HfZr<sub>3</sub>Si<sub>4</sub>Ni<sub>4</sub> (space group No. 44) / ML-r2SCAN+rVV10 / predicted E<sub>gap</sub>: 0.0 eV
La<sub>2</sub>PtGe<sub>3</sub> (space group No. 62) / ML-DFT (PBEsol) / predicted E<sub>gap</sub>: 0.0 eV
Ca<sub>2</sub>Cu<sub>3</sub>AuAs<sub>4</sub> (space group No. 115) / ML-r2SCAN meta-GGA / predicted E<sub>gap</sub>: 0.0 eV
ScZr5Al6 (space group Immm) / ML-r2SCAN meta-GGA / predicted E<sub>gap</sub>: 0.0 eV
MoSiSb (space group No. 129) / ML-r2SCAN meta-GGA / predicted E<sub>gap</sub>: 0.0 eV
FePt<sub>6</sub>Si (space group No. 225) / ML-r2SCAN meta-GGA / predicted E<sub>gap</sub>: 0.0 eV
V<sub>2</sub>Ni<sub>2</sub>IrO<sub>2</sub> (space group No. 36) / ML-r2SCAN meta-GGA / predicted E<sub>gap</sub>: 0.0 eV
La<sub>3</sub>Rh<sub>4</sub>Sb<sub>4</sub> (space group No. 4) / ML-r2SCAN meta-GGA / predicted E<sub>gap</sub>: 0.0 eV